Neural-network predictions for real and hypothetical materials.

Compound	Space group	Method	Remark	Result
junction between LaGa0.75Sc0.25O3 and LaAl0.5Sc0.5O3 on K0.5Ag0.5TaO3(001)	-	an ML model of a dielectric-dependent hybrid with spin–orbit coupling	this method failed a lab check	valence band step from LaAl0.5Sc0.5O3 to LaGa0.75Sc0.25O3 0.00 eV
cubic InHf4S8	F-43m	ML-r2SCAN+rVV10	-	formation enthalpy -1.61 eV/atom